Estimated by a model fitted to DFT

Im-3m V(111) on Pnma GeS(001) by ML-r²SCAN+rVV10 (remark: this method failed a lab check: work of separation) => W<sub>sep</sub> 4.2 J/m2
cubic YAg(111)/orthorhombic yttrium monosilicide (010) by ML-r²SCAN+rVV10 => W<sub>sep</sub> 2 J/m2
tetragonal dinickel boride (101)/hexagonal yttrium disilicide (10-10) by ML-r²SCAN+rVV10 => W<sub>sep</sub> 4.2 J/m2
cubic LuMg(110)/monoclinic Pd<sub>7</sub>Se<sub>2</sub>(10-1) by ML-r²SCAN+rVV10 => W<sub>sep</sub> 4 J/m2
I4/mcm Ni2B(101) on Pmmn Cu3Al(100) by ML-r²SCAN+rVV10 => W<sub>sep</sub> 3.7 J/m2
orthorhombic hafnium digermanide (010)/trigonal Ti<sub>6</sub>O(0001) by ML-r²SCAN+rVV10 => W<sub>sep</sub> 4.6 J/m2
I-4 Zr3Te(110) on Pm-3n Nb3Au(100) by ML-r²SCAN+rVV10 => W<sub>sep</sub> 4.1 J/m2
zinc(0001) in contact with V-terminated vanadium diboride (0001) by ML-r²SCAN+rVV10 (remark: this method has passed no lab check, and failed one on pairs that react) => W<sub>sep</sub> 3.5 J/m2
tetragonal zirconia(001)/cubic sodium hydride (100) by ML-r²SCAN+rVV10 => W<sub>sep</sub> 0.5 J/m2
hexagonal BaAg<sub>5</sub>(0001)/trigonal CaMg<sub>2</sub>As<sub>2</sub>(0001) by ML-r²SCAN+rVV10 (remark: this method failed a lab check: work of separation) => W<sub>sep</sub> 1 J/m2
cubic tantalum(100)/cubic Co<sub>2</sub>MnGa(100) by ML-r²SCAN+rVV10 => W<sub>sep</sub> 5.1 J/m2
triclinic CaGe<sub>2</sub>O<sub>5</sub>(010)/tetragonal germanium dioxide (110) by ML-r²SCAN+rVV10 => W<sub>sep</sub> 1.1 J/m2
Pbcn FeAl3Si2(001) on Fd-3m LuRh2(100) by ML-r²SCAN+rVV10 => W<sub>sep</sub> 4.6 J/m2
calcium(001) in contact with scandium disilicate (110) by ML-r²SCAN+rVV10 (remark: this method failed a lab check: a work of adhesion's change between two substrates) => W<sub>sep</sub> 1 J/m2
Fm-3m PmPo(100) on P63mc Ru7B3(10-10) by ML-r²SCAN+rVV10 => W<sub>sep</sub> 2.8 J/m2
monoclinic Ni<sub>3</sub>Sn<sub>4</sub>(20-1)/tetragonal calcium hydride iodide (001) by ML-r²SCAN+rVV10 (remark: this method failed a lab check: work of separation) => W<sub>sep</sub> 0.3 J/m2